Approximate values from a learned model for known or invented materials (not calculations):

Formula	Functional	Unrelaxed work of adhesion [J m⁻²]
Rh (111)–SnS monolayer interface	ML-r2SCAN+rVV10	2.0
Ti$_{3}$C$_{2}$Cl$_{2}$–GaTe monolayer interface	ML-r2SCAN+rVV10	0.2
Sb (01$\bar{1}$2)–PtSe$_{2}$ monolayer interface	ML-r2SCAN+rVV10	0.4
Y (0001)–WSe$_{2}$ monolayer interface	ML-r2SCAN+rVV10	1.8
Sb (01$\bar{1}$2)–Bi$_{2}$Te$_{3}$ monolayer interface	ML-r2SCAN+rVV10	0.3
TiSe$_{2}$–WSi$_{2}$N$_{4}$ monolayer interface	ML-r2SCAN+rVV10	0.3
Td-MoTe$_{2}$–WSe$_{2}$ monolayer interface	ML-r2SCAN+rVV10	0.3
monolayer GaTe on Pb(100)	ML-r2SCAN+rVV10	0.3
monolayer WSSe (S side down) on Cu(110)	ML-r2SCAN+rVV10	1.0
Ag (111)–h-BN monolayer interface	ML-r2SCAN+rVV10	0.4
Sb (01$\bar{1}$2)–WSi$_{2}$N$_{4}$ monolayer interface	ML-r2SCAN+rVV10	0.3
Au (110)–WSSe monolayer (Se side down) interface	ML-r2SCAN+rVV10	0.7
Y (0001)–PbI$_{2}$ monolayer interface	ML-r2SCAN+rVV10	3.1
NiSi$_{2}$ (111)–ZrS$_{2}$ monolayer interface	ML-r2SCAN+rVV10	0.7
HfN (100)–α-In$_{2}$Se$_{3}$ monolayer (octahedral In down) interface	ML-r2SCAN+rVV10	2.5
NbN (100)–WSi$_{2}$N$_{4}$ monolayer interface	ML-r2SCAN+rVV10	0.6
Hf (0001)–WSi$_{2}$N$_{4}$ monolayer interface	ML-r2SCAN+rVV10	0.3
monolayer Sb2Te3 on Ru(0001)	ML-r2SCAN+rVV10	2.0
Rh (111)–Sb$_{2}$Te$_{3}$ monolayer interface	ML-r2SCAN+rVV10	2.0
Tl (10$\bar{1}$0)–BiOI monolayer interface	ML-r2SCAN+rVV10	0.3
Cu (110)–Bi$_{2}$Se$_{3}$ monolayer interface	ML-r2SCAN+rVV10	1.6
TiSe$_{2}$–GaS monolayer interface	ML-r2SCAN+rVV10	0.2
PdTe$_{2}$–phosphorene monolayer interface	ML-r2SCAN+rVV10	0.3
ZrSiSe–SnSe monolayer interface	ML-r2SCAN+rVV10	0.4